Approximate values from a learned model for real and hypothetical materials (not simulated directly)

an ML model of the study of adsorption in HSE06 (starting from r2SCAN's structures) predicts that a (100) slab of Ag1 Al2 Cu1 Te4 (#82) has a ΔE_ads(CO) at the HSE06 level of -0.57 eV.